ML-r²SCAN predicts that Li2NaCuH6 (space group P-3m1) has a hole eff. mass of 1.0 m0.

ML-r²SCAN predicts that Cs2SnGeTe4 (space group C2, monoclinic) has an enthalpy of formation of -0.7 eV per atom.

ML-HSE06 gives Y2CdPtO6 (space group P2_1/c, monoclinic) a predicted band gap of 3.5 eV.

ML-r2SCAN+rVV10 with HSE06 band edges gives MgAl2O4(110) (Fd-3m)/ZrS3(001) (P2_1/m) a valence-band offset (MgAl2O4 minus ZrS3) of -0.9 eV.

an ML model of a learned potential predicts that amorphous Si86La14 oxynitride with 29% N has a density ρ of 3.2 g/cm³.

ML-r2SCAN with HSE06 band edges gives Hf_La in LaGaTeO6 (space group P312, trigonal) (optimal growth conditions for forming the defect) (remark: further charges may be stable) a formation energy for EF in the middle of the band gap of 1.8 eV.

ML-r²SCAN gives a (100) slab of LaNiPB (space group P4/nmm, tetragonal) a vacuum work function of 3.4 eV.

ML-r2SCAN+rVV10 with HSE06 band edges predicts that IrP3(110) (Im-3)/SrS2(100) (I4/mcm) has a valence-band offset (IrP3 minus SrS2) of 1.1 eV.

ML-r2SCAN+rVV10 gives PrH2(111) (Fm-3m) deposited on Mg3Sb2(10-11) (P-3m1), lattice match 2 (remark: this method failed a lab check) a W_sep of 0.9 J/m2.

ML-r2SCAN+rVV10 gives C8H20Cu4N2O18P4 (space group P-1, triclinic) a shear modulus μ of 19 GPa.

ML-r²SCAN gives Ca3Hf2O7 (space group Ima2, orthorhombic) (remark: without LO-TO splitting) a highest-frequency Γ mode without LO–TO splitting of 779 1/cm.

an ML model of the study of adsorption in HSE06 (starting from r2SCAN's structures) gives a (20-1) slab of LaYCr2C3 (space group Cm, monoclinic) a CO adsorption energy (HSE06) of -2.0 eV.

ML-r²SCAN predicts that Dy8As4S3 (space group C2/m) has a shear modulus μ of 54 GPa.

ML-r2SCAN+rVV10 gives single-layer ZrSe2 in contact with NbS2 an unrelaxed work of adhesion of 0.3 J/m2.

ML-r²SCAN predicts that Ca3NbO6 (space group Ia-3) has a compression modulus of 111 GPa.

ML-r2SCAN+rVV10 predicts that Fm-3m LaN(100) on Cmc21 Bi2SiO5(100) (remark: this method failed a lab check) has a W_sep of 1.6 J/m2.